Machine-learning estimates, not calculations

I4/mcm TiSb2(112) on Cmc21 Mg2PN3(100)
functional: ML-r2SCAN+rVV10
remark: this method failed a lab check: work of separation
ideal work of separation: 1.35 J/m2

IrO<sub>2</sub>(100) [P4<sub>2</sub>/mnm]/SnSb<sub>2</sub>Te<sub>4</sub>(0001) [R-3m] interface
functional: ML-r2SCAN+rVV10
remark: this method failed a lab check: work of separation
ideal work of separation: 0.93 J/m2